Calculated results with some random noise added

alpha-Al2O3 (space group R-3c), Si on Al's site next to a vacancy of Al
functional: approximate HSE
remark: Si_Al–v_Al can rearrange into a lower defect; v_Al can rearrange into a lower defect
E_bind (positive if bound) for Si_Al¹⁺ + Vac_Al³⁻ ⇌ (Si_Al-Vac_Al)²⁻: 1.27 eV

HfZrO4 (space group Pc, No. 7), complex formed by hafnium-site magnesium and hafnium-site yttrium (Mg_Hf–Y_Hf), atomically ordered alloy
functional: approximate HSE
remark: Mg_Hf–Y_Hf can rearrange into a lower defect; the host may rearrange around Mg_Hf(0)
E_bind (positive if bound) for Mg_Hf⁰ + Y_Hf¹⁻ ⇌ (Mg_Hf-Y_Hf)¹⁻: 0.95 eV